Q: What does ML-r²SCAN give for the TiAl–AlGaSb2(110) interface?
A: The interface energy is 0.8 J/m².

Q: What does ML-r²SCAN give for Hf4CuSi4 on AlGaN2(10-10)?
A: The interface energy is 0.7 J/m².

Q: What does ML-r²SCAN give for the WNi4–AlP(001) interface?
A: The interface energy is 0.7 J/m².

Q: What does ML-r²SCAN give for the NbGe2–AlGaAs2(001) interface?
A: The interface energy is 1.2 J/m².

Q: What does ML-r²SCAN give for the TaNi2–ZnO(10-10) interface?
A: The interface energy is 0.8 J/m².

Task: estimate the ML-r²SCAN result for the NbSn2–3C-SiC(110) interface.
Answer: interface energy 2.3 J/m²

Task: estimate the ML-r²SCAN result for the NbSi2–Ga2AsSb(110) interface.
Answer: interface energy 1.4 J/m²

Task: estimate the ML-r²SCAN result for the Tb–InP(001) interface.
Answer: interface energy -3.5 J/m²

Q: What does ML-r²SCAN give for the W–BP(001) interface?
A: The interface energy is 2.1 J/m².

Task: estimate the ML-r²SCAN result for the NiBi2–InGaAs2(001) interface.
Answer: interface energy 0.5 J/m²

Q: What does ML-r²SCAN give for the BaSi6–CdTe(110) interface?
A: The interface energy is -0.6 J/m².

Q: What does ML-r²SCAN give for the ErSi–InAlP2(001) interface?
A: The interface energy is -0.5 J/m².

Task: estimate the ML-r²SCAN result for the Nb3Ga–Si(110) interface, with Se segregation.
Answer: interface energy 0.2 J/m²

Q: What does ML-r²SCAN give for TaNi2 on AlGaSb2(110)?
A: The interface energy is 0.7 J/m².

Task: estimate the ML-r²SCAN result for Ag3Sb on c-BN(001).
Answer: interface energy 5.0 J/m²

Q: What does ML-r²SCAN give for the Ti–CdSe(0001) interface?
A: The interface energy is -0.9 J/m².

Q: What does ML-r²SCAN give for Ni2B on O-terminated diamond(001)?
A: The interface energy is -0.9 J/m².

Q: What does ML-r²SCAN give for the α-FeSi2–6H-SiC(000-1) interface?
A: The interface energy is 1.5 J/m².

Q: What does ML-r²SCAN give for the Hf5Ge3–GaN(0001) interface?
A: The interface energy is 0.6 J/m².

Q: What does ML-r²SCAN give for the LaTe–GaP(110) interface?
A: The interface energy is 0.4 J/m².

Q: What does ML-r²SCAN give for the HfRh3–GaSb(001) interface?
A: The interface energy is 0.4 J/m².

Q: What does ML-r²SCAN give for the ScGe–Si(111) interface, with In segregation?
A: The interface energy is 0.7 J/m².

Q: What does ML-r²SCAN give for the Ta–AlP(001) interface?
A: The interface energy is 0.4 J/m².

Task: estimate the ML-r²SCAN result for the Mo3Si–GaP(001) interface.
Answer: interface energy 1.3 J/m²

Task: estimate the ML-r²SCAN result for the ScPd–AlGaAs2(001) interface.
Answer: interface energy 0.1 J/m²

Task: estimate the ML-r²SCAN result for Ti3AlC2 on Cd2SeTe(110).
Answer: interface energy -0.9 J/m²

Task: estimate the ML-r²SCAN result for the Er–InAs(110) interface.
Answer: interface energy -3.5 J/m²

Q: What does ML-r²SCAN give for the PtTe2–4H-SiC(000-1) interface?
A: The interface energy is 1.0 J/m².

Task: estimate the ML-r²SCAN result for the ZrNi–Si(110) interface, with N segregation.
Answer: interface energy -0.7 J/m²

Q: What does ML-r²SCAN give for TaPt2 on O-terminated diamond(111)?
A: The interface energy is -3.2 J/m².

Task: estimate the ML-r²SCAN result for the NbGa3–Ge(001) interface.
Answer: interface energy 1.1 J/m²

Q: What does ML-r²SCAN give for the YIr2–BAs(001) interface?
A: The interface energy is 0.7 J/m².